Machine-learning estimates, not calculations

## P63/mmc K3As(0001) on P3121 AlAsO4(0001)
ML-estimated r2SCAN+rVV10 results
work of separation: 1.6 J/m²

## cubic YZn(100) on top of cubic PbTiO3(100)
ML-estimated r2SCAN+rVV10 results
remark: this method failed a lab check: work of separation
work of separation: 3 J/m²

## tetragonal Pt2Si(112) on top of hexagonal InGaO3(0001)
ML-estimated r2SCAN+rVV10 results
remark: this method failed a lab check: work of separation
work of separation: 1.3 J/m²

## cubic Yb(111) on top of cubic ScAl3(111)
ML-estimated r2SCAN+rVV10 results
work of separation: 2 J/m²

## Cr(110)/Sn-terminated SrSnO3(010) (orthorhombic perovskite type)
ML-estimated r2SCAN+rVV10 results
remark: this method failed a lab check: a work of adhesion's change between two substrates
work of separation: 3.1 J/m²

## cubic MgPd(100) on top of rhombohedral Zr3O(10-11)
ML-estimated r2SCAN+rVV10 results
work of separation: 3.7 J/m²

## tetragonal Mo2N(101) on top of rhombohedral CaCO3(10-11)
ML-estimated r2SCAN+rVV10 results
remark: this method failed a lab check: work of separation
work of separation: 1 J/m²

## MAX-phase Zr2InN(0001) on top of trigonal MgAl2C2(0001)
ML-estimated r2SCAN+rVV10 results
remark: this method failed a lab check: work of separation
work of separation: 3.5 J/m²

## L12 Ni3Si(100) on top of cubic TaN(100)
ML-estimated r2SCAN+rVV10 results
work of separation: 3.6 J/m²

## rock-salt NbN(100) on top of cubic NbO(110)
ML-estimated r2SCAN+rVV10 results
work of separation: 1.8 J/m²

## Im-3m Mo(110) on R-3m CdCN2(01-12)
ML-estimated r2SCAN+rVV10 results
remark: this method failed a lab check: work of separation
work of separation: 2 J/m²

## trigonal ZrTe2(0001) on top of tetragonal NbAs(103)
ML-estimated r2SCAN+rVV10 results
work of separation: 0.5 J/m²